Estimates, from a fitted model

ML-estimated band gap [eV]
Si0.7Ge0.3O2: 7.32
Al0.5In0.5As: 1.56
V3Bi(CaO4)3: 2.65
Mg4CdGa2Te8: 1.90
MoSe0.75Te1.25: 1.16
Na0.3Li0.7NdP4O12: 7.65
Bi4B4Br3ClO10: 3.10
BaMg2Ga2Hg6Te12: 0.89
NaNd3O5: 4.75
CeMg2.94Eu0.06P3: 0.99
Cmcm CsY2Ag3Se5: 1.87
P42/mnm Ti0.68Al0.32O2: 3.23
CsEu0.9Ba0.1H3: 2.14
Mg0.2Ba2Ni0.8WO6: 3.24
In0.04Ga0.96Sb: 0.66
TlNbO3 (thallium niobate): 2.74
Li2CuBr4: 2.02
Ti0.02Sn0.98O2: 3.86
Sr2YTa0.92Nb0.08O6: 4.42
Ag0.1Li1.9HC5O4: 2.60
NdP3H6O12: 7.35
Cu6PSe5Cl: 1.71
Y2MoO5: 0.91
SbSeCl: 1.96